ML-r²SCAN gives non-crystalline In2O3–ZnO–HfO2 (58.7 mol% In2O3, 33.3 mol% ZnO, 7.9 mol% HfO2) (remark: a learned potential made the glass) an εs of 16.1. ML-r²SCAN predicts that non-crystalline Si0.61Lu0.39O1.14N0.44 (remark: a learned potential made the glass) has an εs of 9.8. ML-r²SCAN gives amorphous Co38K35Si27 oxide (remark: a learned potential made the glass) an εs of 7.8. ML-r²SCAN gives non-crystalline SiO2–Lu2O3–TiO2 (62.5 mol% SiO2, 25 mol% Lu2O3, 12.5 mol% TiO2) (remark: a learned potential made the glass) an εs of 9.3. ML-r²SCAN predicts that non-crystalline Ge40S33As27 (remark: a learned potential made the glass) has an εs of 16.9. ML-r²SCAN gives non-crystalline HfO2–ZrO2–In2O3 (55.1 mol% HfO2, 36.8 mol% ZrO2, 8.1 mol% In2O3) (remark: a learned potential made the glass) an εs of 20.3. ML-r²SCAN gives non-crystalline Al0.82Lu0.12Ba0.06O0.59N0.59 (remark: a learned potential made the glass) an εs of 10.9. ML-r²SCAN predicts that non-crystalline Hf0.85Si0.15O0.88N0.75 (remark: a learned potential made the glass) has an εs of 21.5. ML-r²SCAN predicts that non-crystalline Se56Ge33S11 (remark: a learned potential made the glass) has an εs of 8.0. ML-r²SCAN predicts that non-crystalline TiO2–Bi2O3–WO3 (70.2 mol% TiO2, 17 mol% Bi2O3, 12.9 mol% WO3) (remark: a learned potential made the glass) has an εs of 29.5. ML-r²SCAN gives non-crystalline HfO2–B2O3 (85.7 mol% HfO2, 14.3 mol% B2O3) (remark: a learned potential made the glass) an εs of 15.4. ML-r²SCAN predicts that amorphous Ge32Se19Te49 (remark: a learned potential made the glass) has an εs of 20.0. ML-r²SCAN predicts that amorphous Al83Si17 oxynitride with 47% N (remark: a learned potential made the glass) has an εs of 9.2. ML-r²SCAN gives non-crystalline SiO2–GeO2–Nb2O5 (43 mol% SiO2, 40.7 mol% GeO2, 16.3 mol% Nb2O5) (remark: a learned potential made the glass) an εs of 7.02. ML-r²SCAN gives amorphous Ge40Si15Se31Te14 (remark: a learned potential made the glass) an εs of 17.0. ML-r²SCAN gives amorphous Zr60La27Cu13 oxynitride with 38% N (remark: a learned potential made the glass) an εs of 26.5. ML-r²SCAN predicts that non-crystalline Ta2O5–La2O3–MgO (33.1 mol% Ta2O5, 24.4 mol% La2O3, 42.5 mol% MgO) (remark: a learned potential made the glass) has an εs of 19.2. ML-r²SCAN predicts that amorphous La89Hf11 oxide (remark: a learned potential made the glass) has an εs of 26.3. ML-r²SCAN predicts that non-crystalline HfO2–Y2O3–La2O3–Al2O3 (62.1 mol% HfO2, 21.4 mol% Y2O3, 13.1 mol% La2O3, 3.4 mol% Al2O3) (remark: a learned potential made the glass) has an εs of 20.0. ML-r²SCAN predicts that non-crystalline Te52Sr48 (remark: a learned potential made the glass) has an εs of 15.6. ML-r²SCAN gives non-crystalline Bi2O3–Ta2O5–Al2O3 (46 mol% Bi2O3, 45 mol% Ta2O5, 9 mol% Al2O3) (remark: a learned potential made the glass) an εs of 23.0. ML-r²SCAN gives non-crystalline ZrO2–SiO2–La2O3–HfO2 (67.7 mol% ZrO2, 19 mol% SiO2, 5.8 mol% La2O3, 7.4 mol% HfO2) (remark: a learned potential made the glass) an εs of 19.4. ML-r²SCAN predicts that non-crystalline Ga2O3/In2O3-doped SnO2 (11.4 mol% Ga2O3 and 2.3 mol% In2O3) (remark: a learned potential made the glass) has an εs of 14.2. ML-r²SCAN predicts that non-crystalline Se46Ge27As14Ti13 (remark: a learned potential made the glass) has an εs of 16.3. ML-r²SCAN predicts that non-crystalline Te47Ge41In12 (remark: a learned potential made the glass) has an εs of 29.7. ML-r²SCAN predicts that non-crystalline Te63Ge24Si13 (remark: a learned potential made the glass) has an εs of 19.1. ML-r²SCAN gives amorphous H45Si33N11O11 at 1.790 g/cm³ (remark: a learned potential made the glass) an εs of 5.04. ML-r²SCAN gives non-crystalline Ta2O5-Al2O3 (molar ratio 78:22) (remark: a learned potential made the glass) an εs of 15.1. ML-r²SCAN gives non-crystalline Ge42S31Te27 (remark: a learned potential made the glass) an εs of 17.9. ML-r²SCAN predicts that non-crystalline Ge37Se29Te18Si16 (remark: a learned potential made the glass) has an εs of 16.4. ML-r²SCAN gives non-crystalline SnO2-ZnO-SiO2 (molar ratio 78:13:9) (remark: a learned potential made the glass) an εs of 13.8. ML-r²SCAN predicts that non-crystalline W45Ge44Sn11 (remark: a learned potential made the glass) has an εs of 20.8.